orthorhombic SrCaSi(001) on SiO2(001) (I-42d)
functional: ML-r2SCAN+rVV10
interface dipole: -3.35 eV

Mg15Al intermetallic in P-6m2
functional: ML-r²SCAN
reflectance (450 nm): 90.0 %

Sc12MoRu3 in P4/mmm
functional: ML-r²SCAN
wavelength (dip in reflectance): 501 nm

LiMg2InSe4 in Cm, Mg vacancy
functional: ML-HSE
remark: further charges may be stable
transition level below conduction band (0/-1): 1.25 eV

AgVSO2F6 in P21/c
functional: ML-r²SCAN
strongest infrared line's intensity: 739 km/mol

lanthanum copper telluride (La8CuTe7) in Fm-3m
functional: ML-r²SCAN
Debye temperature: 208 K

AlGaCo2Ag2Au3 in P6/m
functional: ML-r²SCAN
formation energy with spin-orbit coupling: -0.07 eV/atom

Gd6Y2Te9S3 in C2
functional: ML-r²SCAN
electron mass (along c): 0.85 m_e